Estimates from a network trained on simulations for known or invented materials.

[ML-r2SCAN with hybrid band edges] amorphous Nb0.6Si0.4O1.4N0.6 on GaN (remark: a learned potential made the glass; this method failed a lab check): electron barrier = 0.71 eV
[ML-r2SCAN with hybrid band edges] amorphous Ta1O2.14N0.24 on Si (remark: a learned potential made the glass; this method failed a lab check): electron barrier = 0.48 eV
[ML-r2SCAN with hybrid band edges] amorphous Si0.9La0.1O1.95 on 4H-SiC (remark: a learned potential made the glass; this method failed a lab check): electron barrier = 2.86 eV
[ML-r2SCAN with hybrid band edges] amorphous AlPO4 in contact with Ge (remark: a learned potential made the glass; this method failed a lab check): electron barrier = 4.37 eV
[ML-r2SCAN with hybrid band edges] amorphous Ti0.7Dy0.3O1.59N0.18 in contact with 4H-SiC (remark: a learned potential made the glass; this method failed a lab check; 4f levels left out): electron barrier = -0.55 eV
[ML-r2SCAN with hybrid band edges] amorphous BeZrO3 in contact with monolayer WSe2 (remark: a learned potential made the glass; this method failed a lab check): electron barrier = 1.67 eV
[ML-r2SCAN with hybrid band edges] amorphous HfS1.71P0.19 in contact with GaSb (remark: a learned potential made the glass; this method failed a lab check): electron barrier = 1.32 eV
[ML-r2SCAN with hybrid band edges] amorphous Mg0.7Si0.3O0.95N0.24 in contact with SiGe3 (remark: a learned potential made the glass; this method failed a lab check): electron barrier = 2.28 eV
[ML-r2SCAN with hybrid band edges] amorphous Al0.8Ta0.2S1.7 on SiGe3 (remark: a learned potential made the glass; this method failed a lab check): electron barrier = 1.49 eV
[ML-r2SCAN with hybrid band edges] amorphous Ta0.8Ga0.2O2.3 in contact with monolayer WS2 (remark: a learned potential made the glass; this method failed a lab check): electron barrier = 0.78 eV
[ML-r2SCAN with hybrid band edges] amorphous MgBr2 in contact with Si (remark: a learned potential made the glass; this method failed a lab check): electron barrier = 1.80 eV
[ML-r2SCAN with hybrid band edges] amorphous Be2Tm2O5 in contact with 4H-SiC (remark: a learned potential made the glass; this method failed a lab check; 4f levels left out): electron barrier = 0.86 eV
[ML-r2SCAN with hybrid band edges] amorphous Hf0.6Ti0.4O2 on Si (remark: a learned potential made the glass; this method failed a lab check): electron barrier = 0.65 eV
[ML-r2SCAN with hybrid band edges] amorphous Tl0.7Mg0.3O1.35 in contact with GaN (remark: a learned potential made the glass; this method failed a lab check): electron barrier = -0.22 eV
[ML-r2SCAN with hybrid band edges] amorphous Lu2Zn2O5 in contact with 4H-SiC (remark: a learned potential made the glass; this method failed a lab check): electron barrier = -0.90 eV
[ML-r2SCAN with hybrid band edges] amorphous La0.6Hf0.4O1.46N0.16 in contact with GaN (remark: a learned potential made the glass; this method failed a lab check): electron barrier = 1.65 eV